These calculated values have been blurred a little, so none is exact.

Question: For FeRh (110)/CuAu (001), what is the work of separation in approximate r2SCAN+rVV10? Answer: 3.8 J/m^2.
The approximate hybrid DFT (HSE06) data give the association energy for EF = Ev + Eg/2 (positive if bound) for P substituting for Te complexed with a missing Te atom (P(Te)–V(Te)) in Te1 Zn1 (remark: P_Te–v_Te can rearrange into a lower defect; v_Te can rearrange into a lower defect) as about 0.59 eV.
Approximate hybrid DFT (HSE06) predicts the association energy for neutral defects (positive if bound) for W on Hf's site next to Y on Hf's site in HfZrO4 (Pc, an ordered alloy) to be 3.0 eV.
Approximate r2SCAN with HSE06 band edges | TaRh3 in contact with ZnO (10-10) (remark: this method failed its lab check) | Schottky barrier Φn | about 0.29 eV
